ML-r²SCAN with HSE06 band edges predicts that Ti3Ir on GaAs(001) (remark: this method failed a lab check) has an n-type Schottky barrier of 0.55 eV.